Machine-learning estimates, not calculations

Within ML-estimated r²SCAN+rVV10, Be(101̄0) (P6₃/mmc) covered by ZrRu(100) (Pm3̄m) is found to have a W_sep of 4.78 J/m2.

Within ML-estimated r²SCAN+rVV10, Im-3m Nb(110) on P63mc CdSe(11-20) (remark: this method failed a lab check: work of separation) is found to have a W_sep of 2.1 J/m2.

HfPdSn(100) (F4̄3m) covered by TiN(100) (Fm3̄m) was studied in ML-estimated r²SCAN+rVV10 (remark: this method failed a lab check: work of separation), where its W_sep equals 1.35 J/m2.

HfO₂(001) (Pbca) covered by Pt₂B(0001) (P6₃/mmc) was studied in ML-estimated r²SCAN+rVV10 (remark: this method failed a lab check: work of separation), where its W_sep equals 1.18 J/m2.

MgB₉N(0001) (R3̄m) covered by La₄Ti₃O₁₂(0001) (R3̄) was studied in ML-estimated r²SCAN+rVV10, where its W_sep equals 1.26 J/m2.

Within ML-estimated r²SCAN+rVV10, Co₂MnSi(111) (Fm3̄m) covered by Co₂MnGa(100) (Fm3̄m) is found to have a W_sep of 4.81 J/m2.

LaP(100) (Fm3̄m) covered by PdTe(101̄0) (P6₃/mmc) was studied in ML-estimated r²SCAN+rVV10 (remark: this method failed a lab check: work of separation), where its W_sep equals 0.86 J/m2.

BeO₂H₂(101) (P2₁2₁2₁) covered by La₂O₂Te(101) (I4/mmm) was studied in ML-estimated r²SCAN+rVV10, where its W_sep equals 0.63 J/m2.

Within ML-estimated r²SCAN+rVV10, P63/mmc Cr2AlC(10-10) on Im-3m Fe(110) is found to have a W_sep of 3.21 J/m2.

Within ML-estimated r²SCAN+rVV10, Y₂C₃(110) (I4̄3d) covered by ScB₂(0001) (P6/mmm) is found to have a W_sep of 3.75 J/m2.

Within ML-estimated r²SCAN+rVV10, WSi₂(001) (I4/mmm) covered by MoB₂(101̄1) (R3̄m) is found to have a W_sep of 3.89 J/m2.

Mo₅Si₃(101) (I4/mcm) covered by Pt₃Si(111̄) (C2/m) was studied in ML-estimated r²SCAN+rVV10, where its W_sep equals 4.01 J/m2.

Within ML-estimated r²SCAN+rVV10, Fm-3m Cu(111) on Fm-3m Na2O(110) (remark: this method failed a lab check: work of separation) is found to have a W_sep of 1.1 J/m2.

Within ML-estimated r²SCAN+rVV10, Ce(001)/Ta-terminated tungsten carbide-structured TaN(0001) (remark: this method has passed no lab check, and failed one on pairs that react) is found to have a W_sep of 3.5 J/m2.

MoS₂(0001) (R3m) covered by Cu₃Al(021) (Pmmn) was studied in ML-estimated r²SCAN+rVV10 (remark: this method failed a lab check: work of separation), where its W_sep equals 0.7 J/m2.

LaLuO₃(100) (Pnma) covered by NiAl(110) (Pm3̄m) was studied in ML-estimated r²SCAN+rVV10 (remark: this method failed a lab check: work of separation), where its W_sep equals 1.6 J/m2.

Within ML-estimated r²SCAN+rVV10, P42/mnm MoO2(100) on P-62m CaAgAs(10-10) (remark: this method failed a lab check: work of separation) is found to have a W_sep of 1.21 J/m2.

GaPO₄(101̄2) (P3₁21) covered by LaSb(100) (Fm3̄m) was studied in ML-estimated r²SCAN+rVV10 (remark: this method failed a lab check: work of separation), where its W_sep equals 1.65 J/m2.

Within ML-estimated r²SCAN+rVV10, InSe(0001) (P6₃/mmc) covered by Al(111) (Fm3̄m) (remark: this method failed a lab check: work of separation) is found to have a W_sep of 0.36 J/m2.

Within ML-estimated r²SCAN+rVV10, OsP₂(010) (Pnnm) covered by ErNiSb(110) (F4̄3m) is found to have a W_sep of 2.13 J/m2.

Imm2 Cu2SnTe3(121) on P-6m2 MoP(0001) was studied in ML-estimated r²SCAN+rVV10, where its W_sep equals 2.84 J/m2.

Re(0001) on Nb-ended Nb2AlC(0001) (211 MAX structure) was studied in ML-estimated r²SCAN+rVV10 (remark: this method has passed no lab check, and failed one on pairs that react), where its W_sep equals 5.5 J/m2.

Within ML-estimated r²SCAN+rVV10, RbTbSe₂(0001) (R3̄m) covered by In₂Ge₂O₇(010) (C2/m) is found to have a W_sep of 0.59 J/m2.

V(110)/β-silicon nitride-structured Si₃N₄(101̄0) was studied in ML-estimated r²SCAN+rVV10 (remark: this method failed its lab check), where its W_sep equals 3.71 J/m2.

Within ML-estimated r²SCAN+rVV10, YCuS₂(100) (Pnma) covered by Be(0001) (P6₃/mmc) (remark: this method failed a lab check: work of separation) is found to have a W_sep of 0.97 J/m2.

BaO(100) (Fm3̄m) covered by Bi₂SiO₅(110) (Cmc2₁) was studied in ML-estimated r²SCAN+rVV10, where its W_sep equals 0.72 J/m2.

RbLuSe₂(0001) (R3̄m) covered by Ca₂PI(0001) (R3̄m) was studied in ML-estimated r²SCAN+rVV10, where its W_sep equals 0.22 J/m2.

Sr(101̄1) (P6₃/mmc) covered by RuAl(110) (Pm3̄m) was studied in ML-estimated r²SCAN+rVV10, where its W_sep equals 2.21 J/m2.

Within ML-estimated r²SCAN+rVV10, La₂O₂S(011̄1) (P3̄m1) covered by Ce₂N₂Se(011̄1) (P3̄m1) is found to have a W_sep of 1.63 J/m2.

Within ML-estimated r²SCAN+rVV10, Pm-3n Nb3Sn(110) on Fm-3m NaBr(110) (remark: this method failed a lab check: work of separation) is found to have a W_sep of 0.74 J/m2.

I41md NbAs(103) on P4/mmm FePt(001) was studied in ML-estimated r²SCAN+rVV10, where its W_sep equals 3.31 J/m2.

Within ML-estimated r²SCAN+rVV10, IrF₃(101̄4) (R3̄c) covered by Mo₃Si(100) (Pm3̄n) (remark: this method failed a lab check: work of separation) is found to have a W_sep of 4.19 J/m2.